Formula	Space group	Theory	Remark	Predicted E_g [eV]
Al7AsP6	R3m	ML-HSE06	-	2.18
RbYTe2	R-3m	ML-HSE06	-	2.02
PdPt7Se8S8	I-4	ML-HSE06 with spin-orbit coupling	-	0.50
cobalt yellow (K3Co(NO2)6)	-	ML-HSE06	-	4.32
Y6CuSe2S3	C2/m	ML-HSE06	-	0.00
Ge16H10O2S	P-1	ML-HSE06	-	1.48
ordered K0.875Rb0.125BiO2	I-4	an ML model of an optimally tuned hybrid with spin-orbit coupling	-	3.67
potassium calcium fluoride (K2CaF4)	Cm	ML-HSE06	-	8.27
La2AlTeSeBr5	C2	ML-HSE06	-	3.44
terbium selenide (Tb2Se3)	Pnma	ML-HSE06	4f levels left out	0.89
ZrSe2S	R3m	ML-HSE06	-	1.10
thallium lead plutonium telluride (Tl3PbPu2Te6)	C2/m	ML-HSE06	-	0.00
gallium rhodium phosphide (Ga3Rh5P4)	Pm	ML-HSE06	-	0.00
AgIn3Sb2S2	P-4m2	ML-QSGW	-	0.48
Cs4Cd3As2S2	Pccm	ML-HSE06+D3	-	1.69
LaPS4	P21/m	ML-HSE06	-	3.17
Na2TeO4·2H2O	P212121	ML-HSE06	-	4.92
Rb14TlGe7ICl42	Fm-3m	ML-HSE06	-	2.28
Mg4H6BrClO6	C2/c	ML-HSE06	-	6.02
C15H11NO4	P-1	ML-HSE06	-	3.00
Zr2Se3O	Pmn21	ML-HSE06	-	1.29
sodium cadmium fluoride (Na2CdF4)	C2/c	ML-HSE06	-	6.30
barium yttrium aluminum oxide (Ba2YAlO5)	P21/m	ML-HSE06	-	5.06
ordered K0.5Rb0.5B6H6	P1	ML-HSE06	-	6.57
Cr20Rh3N5	P-6m2	ML-HSE06	-	0.00
strontium copper oxide (Sr4Cu4O11)	Pm	ML-HSE06	-	0.14
palladium osmium antimonide (PdOs3Sb8)	P2/m	an ML model of an optimally tuned hybrid with spin-orbit coupling	-	0.43
cadmium scandium sulfide (CdSc2S4)	Imma	ML-HSE06	-	2.15
potassium lead chloride (K6PbCl8)	R-3	ML-HSE06	-	5.46
Ca3Y2Cd2Se3S5	I-4m2	ML-HSE06	-	2.34
BaEuAg2Se2F2	P4mm	ML-HSE06	-	1.55
gold copper arsenide (AuCu3As8)	R-3	ML-HSE06	-	0.00